Surrogate-model predictions

{"formula": "Sb₂Te₃(0001) [R3̄m] covered by LuMg(100) [Pm3̄m]", "xc": "estimated r²SCAN+rVV10", "remark": "this method failed a lab check: work of separation", "work of separation per unit area [J m-2]": 2.67}
{"formula": "NbRuSb(110) [F4̄3m] covered by RuO₂(100) [P4₂/mnm]", "xc": "estimated r²SCAN+rVV10", "remark": "this method failed a lab check: work of separation", "work of separation per unit area [J m-2]": 3.21}
{"formula": "Zr₃Al₃C₅(0001) [P6₃/mmc] covered by Ni₃Sn₄(201̄) [C2/m]", "xc": "estimated r²SCAN+rVV10", "work of separation per unit area [J m-2]": 2.42}
{"formula": "R-3c Zr3O(11-23) on Fm-3m DyH2(111)", "xc": "estimated r²SCAN+rVV10", "work of separation per unit area [J m-2]": 2.02}
{"formula": "GaS(0001) [P6₃/mmc] covered by LaMg₂(100) [Fd3̄m]", "xc": "estimated r²SCAN+rVV10", "remark": "this method failed a lab check: work of separation", "work of separation per unit area [J m-2]": 0.64}
{"formula": "SrCN₂(011̄2) [R3̄m] covered by NaI(110) [Fm3̄m]", "xc": "estimated r²SCAN+rVV10", "work of separation per unit area [J m-2]": 0.38}
{"formula": "TaN(112̄0) [P6̄2m] covered by Ni₃P(110) [I4̄]", "xc": "estimated r²SCAN+rVV10", "work of separation per unit area [J m-2]": 2.24}
{"formula": "GaAs(110) [F4̄3m] covered by HfTe₃(001) [P2₁/m]", "xc": "estimated r²SCAN+rVV10", "remark": "this method failed a lab check: work of separation", "work of separation per unit area [J m-2]": 0.4}
{"formula": "Ag(001)/Nb₂C(011̄1) stack", "xc": "estimated r²SCAN+rVV10", "remark": "this method has passed no lab check, and failed one on pairs that react", "interface separation energy [J m-2]": 2.39}
{"formula": "BaAg₅(101̄0) [P6/mmm] covered by ZrTe(112̄0) [P6̄m2]", "xc": "estimated r²SCAN+rVV10", "work of separation per unit area [J m-2]": 1.11}
{"formula": "InGaN₂(010) [Pmc2₁] [wurtzite (10-10)] covered by SrBi₂Ta₂O₉(100) [Cmc2₁]", "xc": "estimated r²SCAN+rVV10", "work of separation per unit area [J m-2]": 1.5}
{"formula": "CdS(0001)A [P6₃mc] covered by WN(0001) [P6̄m2]", "xc": "estimated r²SCAN+rVV10", "remark": "this method failed a lab check: work of separation", "work of separation per unit area [J m-2]": 2.55}